Approximate values from a learned model for real and hypothetical materials (not simulated directly):

When a-Si0.47Mg0.36K0.17O1.385 is calculated with ML-r2SCAN (remark: a learned potential made the glass), the static k value is 6.7.
We ran ML-r²SCAN+rVV10 with HSE06 band edges on Pt3Sn(111) on Sn-ended SrSnO3(010) (orthorhombic perovskite structure) and found that its electron barrier height is 1.5 eV.
When orthorhombic CsNa3As4F24 in Pnma is calculated with ML-r2SCAN, the effective mass (holes) is 38 m0.
When monoclinic Tl2MnCl4 in P21/m is calculated with ML-r²SCAN+rVV10, the estimated energy gap is 3.4 eV.
We ran ML-r2SCAN on triclinic Li7CuSi4Ir12 in P1 and found that its shear modulus G is 88 GPa.
We ran an ML model of a dielectric-dependent hybrid+SOC on the SrTiO3–PbHfxGe1−xO3 (x = 0.25) heterointerface (substrate: BiInO3(001)) (remark: this method failed a lab check) and found that its conduction band offset of PbHf0.25Ge0.75O3 with respect to SrTiO3 is 0.0 eV.
We ran ML-r2SCAN on monoclinic PtGe2Si2 in P21/c and found that its bulk modulus B0 is 116 GPa.
When a substitutional barium impurity at the nitrogen site in hexagonal Ca8ZnN6 in P63/mcm is calculated with an ML model of the study of a defect (r²SCAN, against HSE06's band edges) (remark: further charges may be stable), the defect formation energy at mid-gap under the most favorable growth conditions is 3.1 eV.
We ran ML-r²SCAN with HSE06's shift on amorphous W63Hf19Zr10Fe8 oxide (remark: a learned potential made the glass; this method failed a lab check) and found that its estimated optical band gap (Tauc) is 4.1 eV.
We ran ML-r²SCAN+rVV10 with HSE06 band edges on BeSiN2(010) with a Ta(100) overlayer (remark: this method failed a lab check) and found that its electron barrier height is 3.1 eV.
We ran ML-r2SCAN on La in Ag at 550 K and found that its Gibbs energy of GB segregation is -0.9 eV.
We ran ML-HSE06 on rhombohedral Na3CaCrRe3B8P16 in R3m and found that its estimated energy gap is 1.0 eV.